Estimated by a model fitted to DFT

Y$_{2}$BiO$_{2}$ (001) (I4/mmm) deposited on TaMoN (001) (P4/nmm) | surrogate r2SCAN+rVV10 | work of separation per unit area: 1.7 J/m²
ScSb (100) (Fm$\bar{3}$m) deposited on KMgF$_{3}$ (100) (Pm$\bar{3}$m) | surrogate r2SCAN+rVV10 (remark: this method failed a lab check: work of separation) | work of separation per unit area: 0.5 J/m²
WTe$_{2}$ (001) (Pmn2$_{1}$) deposited on W$_{2}$B (211) (I4/mcm) | surrogate r2SCAN+rVV10 | work of separation per unit area: 1.3 J/m²
Ta (100) (Im$\bar{3}$m) deposited on TiAl$_{3}$ (112) (I4/mmm) | surrogate r2SCAN+rVV10 | work of separation per unit area: 3.5 J/m²
I4/mmm Rb2HgO2(101) on Pbca ZnSb(001) | surrogate r2SCAN+rVV10 | work of separation per unit area: 0.3 J/m²
R32 Ni3Se2(01-12) on Pm-3n Nb3Sn(110) | surrogate r2SCAN+rVV10 | work of separation per unit area: 3.4 J/m²
CrB$_{4}$ (100) (Pnnm) deposited on MgF$_{2}$ (101) (P4$_{2}$/mnm) | surrogate r2SCAN+rVV10 (remark: this method failed a lab check: work of separation) | work of separation per unit area: 1.1 J/m²
NbP (001) (I4$_{1}$md) deposited on PbSe (100) (Fm$\bar{3}$m) | surrogate r2SCAN+rVV10 (remark: this method failed a lab check: work of separation) | work of separation per unit area: 2.3 J/m²
TiN (001)/NbC (110) interface | surrogate r2SCAN+rVV10 (remark: this method has passed no lab check, and failed one on pairs that react) | interface separation energy: 2.8 J/m²
TiGa$_{3}$ (112) (I4/mmm) deposited on Hf$_{5}$Te$_{4}$ (100) (I4/m) | surrogate r2SCAN+rVV10 | work of separation per unit area: 1.1 J/m²
Ta$_{2}$C (0001) (P$\bar{3}$m1) deposited on WO$_{3}$ (001) (P4/nmm) | surrogate r2SCAN+rVV10 (remark: this method failed a lab check: work of separation) | work of separation per unit area: 2.6 J/m²
Ta$_{2}$N (0001) (P$\bar{3}$1m) deposited on IrO$_{2}$ (110) (P4$_{2}$/mnm) | surrogate r2SCAN+rVV10 | work of separation per unit area: 5.3 J/m²